Values estimated by a neural network for materials that may not exist (not calculations).

an ML model of the study of a defect (r2SCAN, against HSE06's band edges) run on Hf3 N2 O3 in Cmcm, #63, Sc_Hf (remark: further charges may be stable) finished: defect's formation energy in mid-gap, under the growth that favours it = 1.03 eV